Surrogate-model predictions

Pm-3n V3Ge(111) on P63mc CdBr2(0001) [4H polytype]; ML-estimated r2SCAN+rVV10 (remark: this method failed a lab check: work of separation); work of separation: 0.9 J/m²
cubic Ti3AlN (110)/tetragonal ZnGeAs2 (101); ML-estimated r2SCAN+rVV10 (remark: this method failed a lab check: work of separation); work of separation: 3.1 J/m²
cubic Fe (110)/hexagonal CuScO2 (10-10); ML-estimated r2SCAN+rVV10 (remark: this method failed a lab check: work of separation); work of separation: 1.9 J/m²
tetragonal CoGa3 (001)/cubic LaTe (100); ML-estimated r2SCAN+rVV10; work of separation: 1.8 J/m²
monoclinic Pd5B2 (100)/monoclinic Ta2O5 (100); ML-estimated r2SCAN+rVV10 (remark: this method failed a lab check: work of separation); work of separation: 1.7 J/m²
Fm-3m CoSi2(110) on R-3 CaSnF6(01-12); ML-estimated r2SCAN+rVV10 (remark: this method failed a lab check: work of separation); work of separation: 0.7 J/m²
tetragonal NdOBr (001)/cubic ThO2 (110); ML-estimated r2SCAN+rVV10; work of separation: 0.4 J/m²
hexagonal CaP (10-10)/orthorhombic LaRhO3 (001); ML-estimated r2SCAN+rVV10; work of separation: 2.5 J/m²